These calculated values have been blurred a little, so none is exact

## α-Al2O3, C on Al's site next to La on Al's site
approximate HSE06 results
binding energy (positive if they attract) (C_Al(+1) + La_Al(+1) → C_Al–La_Al(+2)): 1.65 eV